The numbers that follow are not calculations or measurements: all are machine-learned estimates of what the specified method would give. Some random noise has been added.

Our ML-predicted r2SCAN+rVV10 estimate of the relaxed separation work (lower of the values for leaving the impurity on the film or on the substrate) for the Ag(111)/Mo-ended Mo3Si(001) (A15 structure) interface with H at 0.45 monolayer coverage (remark: this method has passed no lab check, and failed one on pairs that react) is 1.7 J/m².
If you need the pair binding energy (neutral charge states, negative if unbound) for the nearest-neighbour configuration of the Co_i defect and the Te-on-O substitution in ZnO, ML-predicted HSE06 gives 0.6 eV.
With ML-predicted r2SCAN+rVV10, the relaxed work of separation (cost per unit area of detaching the film, with the impurity on the more favourable face) for Au(111) bonded to B-ended aluminium diboride-type NbB2(0001) with 1.1e15 Cl atoms per square centimetre in between (remark: this method has passed no lab check, and failed one on pairs that react) is 1.2 J/m².
For a film of NiAl(110) on W5Si3-type Mo5Si3(101) with 8.7 atoms of S per square nanometre at the interface (remark: not checked against measurements), we find the ML-predicted r2SCAN relaxed work of separation (impurity left on the energetically preferred surface) to be about 1.0 J/m².
Using ML-predicted HSE06, we find that the binding energy for a complex of one Sn atom in place of a host B atom and S occupying one N site at nearest-neighbour separation in BN (P63/mmc) (remark: all defects neutral) is 3.4 eV.
ML-predicted r2SCAN segregation energy (negative when the best interface site is more stable than a site inside the semiconductor) for an extra Cr atom between lattice sites at the Si(110) face beneath a layer of Au (fcc) (remark: an idealized interface): about -1.3 eV.
ML-predicted HSE06 predicts the defect-pair binding energy (all species neutral, positive for attraction) for a defect pair in GaP (F-43m) with one Mo atom in an interstitial position next to Si substituting for P to be about 2.25 eV.
Result for the Co-on-Ga substitution and one Al atom in an interstitial position in adjacent positions in the GaP (F-43m) lattice, ML-predicted HSE06 level, binding energy (drop in energy from two distant neutral defects to one neutral pair): 1.55 eV.
The ML-predicted r2SCAN number for the bulk-to-interface transfer energy (dopant energy at the best interface site minus that in the semiconductor) of an extra Ti atom between lattice sites at the buried interface of NbCo2Ga (relaxed from COD 1524143)-covered Si(001) (remark: an idealized interface) is -1.6 eV.
In the ML-predicted HSE06 description of the Se_O substitutional defect and an extra Pt atom between lattice sites on neighbouring sites in rhombohedral LaAlO3 (remark: all defects neutral), the defect-pair binding energy is 0.1 eV.
System: the Os(0001)/B-ended aluminium diboride-type TiB2(0001) stack with O impurities at 1.1e15 cm⁻² between the layers (remark: this method has passed no lab check, and failed one on pairs that react); functional: ML-predicted r2SCAN+rVV10; relaxed work of separation (impurity left on the energetically preferred surface): about 1.1 J/m2.
The value we adopt for the ML-predicted HSE06 neutral-state binding energy of the nearest-neighbour pair of substitutional Sr on the Si site and S substituting for Ge in SiGe, ordered as zinc blende (the real alloy is random) is 3.3 eV.
For the neutral-state binding energy of substitutional C on the O site with a single Sc interstitial as its nearest neighbour in MgO (Fm-3m), ML-predicted HSE06 yields about 8.37 eV.
According to ML-predicted HSE06, the pair binding energy for the nearest-neighbour pair of W at an interstitial site and an extra Zn atom between lattice sites in GaAs (F-43m) (remark: all defects neutral) equals 0.7 eV.
